compound & symmetry & system & theory & remark & (0/−1) charge transition level above the VBM [eV] \\
\hline
monoclinic RuCa2P4 & P2_1/c & P-site O & ML-r²SCAN with HSE06 band edges & further charges may be stable & 0.63 \\